# Properties predicted by machine learning (not calculations)

## CsY₃Sb₂Te₂ in I4̄m2, temperature: 300
ML-r²SCAN+rVV10 results
mean κ_lat at 300 K with no phonon–isotope scattering (r2SCAN phonon BTE): 2.9 W m⁻¹ K⁻¹

## Bi₇Ru₃Se₈O₃₅ in Cmcm, at 300 K
ML-r²SCAN+rVV10 results
lattice contribution to thermal conductivity in the isotopically pure limit: 1.3 W m⁻¹ K⁻¹

## CsScCdTe₃ in Cmcm, at 300 K
ML-r²SCAN+rVV10 results
lattice contribution to thermal conductivity in the isotopically pure limit: 1.0 W m⁻¹ K⁻¹

## Cd₃SnTe₅ in P1
ML-r²SCAN+rVV10 results
mean κ_lat at 300 K with no phonon–isotope scattering (r2SCAN phonon BTE): 1.5 W m⁻¹ K⁻¹

## PdPt₇Se₈ in P4̄, temperature: 300
ML-DFT (r2SCAN) results
mean κ_lat at 300 K with no phonon–isotope scattering (r2SCAN phonon BTE): 16 W m⁻¹ K⁻¹

## AgInBi₄Te₈ in C2
ML-r²SCAN+rVV10 results
mean κ_lat at 300 K with no phonon–isotope scattering (r2SCAN phonon BTE): 0.7 W m⁻¹ K⁻¹

## SnSe₃ in P2₁2₁2
ML-r²SCAN+rVV10 results
mean κ_lat at 300 K with no phonon–isotope scattering (r2SCAN phonon BTE): 1.1 W m⁻¹ K⁻¹

## Sr2Mn2OS2F2 in I4/mmm, at 300 K
ML-DFT (r2SCAN) results
lattice contribution to thermal conductivity in the isotopically pure limit: 2.2 W m⁻¹ K⁻¹

## BYIrO6 in P-31c, at 300 K
ML-DFT (r2SCAN) results
lattice contribution to thermal conductivity in the isotopically pure limit: 8 W m⁻¹ K⁻¹

## PbYAgS3 in C2/m, at 300 K
ML-DFT (r2SCAN) results
lattice contribution to thermal conductivity in the isotopically pure limit: 0.9 W m⁻¹ K⁻¹

## CrNiRuRh₄O₁₂ in P1, at 300 K
ML-r²SCAN+U results
lattice contribution to thermal conductivity in the isotopically pure limit: 20 W m⁻¹ K⁻¹

## CsMn₆Tl₂V₆O₂₁F₃ in P1̄, at 300 K
ML-r²SCAN+U results
lattice contribution to thermal conductivity in the isotopically pure limit: 1.1 W m⁻¹ K⁻¹

## LaCuOS in Pbam, at 300 K
ML-DFT (r2SCAN) results
lattice contribution to thermal conductivity in the isotopically pure limit: 2.0 W m⁻¹ K⁻¹

## Ba2AlTaO6 in Fm-3m, at 300 K
ML-DFT (r2SCAN) results
lattice contribution to thermal conductivity in the isotopically pure limit: 10 W m⁻¹ K⁻¹

## BaBiSe₃ in P2₁/c, at 300 K
ML-DFT (r2SCAN) results
lattice contribution to thermal conductivity in the isotopically pure limit: 0.5 W m⁻¹ K⁻¹

## MgCdSi₂P₄ in I4̄, at 300 K
ML-DFT (r2SCAN) results
lattice contribution to thermal conductivity in the isotopically pure limit: 14 W m⁻¹ K⁻¹

## Sr₂ScNpO₆ in P2/c
ML-DFT (r2SCAN) results
mean κ_lat at 300 K with no phonon–isotope scattering (r2SCAN phonon BTE): 3.2 W m⁻¹ K⁻¹

## Sc2Si2Te3S3 in P1, temperature: 300
ML-r²SCAN+rVV10 results
mean κ_lat at 300 K with no phonon–isotope scattering (r2SCAN phonon BTE): 5 W m⁻¹ K⁻¹

## Li₂ZnSnS₄ in P4₃32
ML-r²SCAN+rVV10 results
mean κ_lat at 300 K with no phonon–isotope scattering (r2SCAN phonon BTE): 7 W m⁻¹ K⁻¹

## Sr₂InGaO₅ in Cmc2₁, at 300 K
ML-DFT (r2SCAN) results
lattice contribution to thermal conductivity in the isotopically pure limit: 4 W m⁻¹ K⁻¹

## Ra3GeO in Pnma
ML-DFT (r2SCAN) results
mean κ_lat at 300 K with no phonon–isotope scattering (r2SCAN phonon BTE): 0.8 W m⁻¹ K⁻¹

## YbTaO4 in P2/c, temperature: 300
ML-DFT (r2SCAN) results
mean κ_lat at 300 K with no phonon–isotope scattering (r2SCAN phonon BTE): 6 W m⁻¹ K⁻¹

## K₂Y₂SnTe₆ in P6₃/m, at 300 K
ML-r²SCAN+rVV10 results
lattice contribution to thermal conductivity in the isotopically pure limit: 0.8 W m⁻¹ K⁻¹

## LiMg2Al2VO8 in Imm2, at 300 K
ML-DFT (r2SCAN) results
lattice contribution to thermal conductivity in the isotopically pure limit: 13 W m⁻¹ K⁻¹

## CuHgZnGaSe4 in I-4, temperature: 300
ML-DFT (r2SCAN) results
mean κ_lat at 300 K with no phonon–isotope scattering (r2SCAN phonon BTE): 2.1 W m⁻¹ K⁻¹

## Ca2GaVO6 in R3, at 300 K
ML-DFT (r2SCAN) results
lattice contribution to thermal conductivity in the isotopically pure limit: 2.9 W m⁻¹ K⁻¹

## Al₄Se₃ in Pnnm
ML-DFT (r2SCAN) results
mean κ_lat at 300 K with no phonon–isotope scattering (r2SCAN phonon BTE): 2.2 W m⁻¹ K⁻¹

## Li₂SrSnS₄ in I4̄2m
ML-DFT (r2SCAN) results
mean κ_lat at 300 K with no phonon–isotope scattering (r2SCAN phonon BTE): 2.5 W m⁻¹ K⁻¹

## ZnGeAsP in Cc, temperature: 300
ML-DFT (r2SCAN) results
mean κ_lat at 300 K with no phonon–isotope scattering (r2SCAN phonon BTE): 25 W m⁻¹ K⁻¹

## In₆Ge₃Se₆S₈ in P4/ncc
ML-r²SCAN+rVV10 results
mean κ_lat at 300 K with no phonon–isotope scattering (r2SCAN phonon BTE): 1.2 W m⁻¹ K⁻¹

## NaAg₇Ga₈O₁₆ in C2/m, at 300 K
ML-DFT (r2SCAN) results
lattice contribution to thermal conductivity in the isotopically pure limit: 12 W m⁻¹ K⁻¹

## SrHo2Te5 in C2, at 300 K
ML-r²SCAN+rVV10 results
lattice contribution to thermal conductivity in the isotopically pure limit: 1.2 W m⁻¹ K⁻¹